Tl2(O2)Cl (C2/m), (11-1) surface by ML-r2SCAN+rVV10 => ionization energy 6.36 eV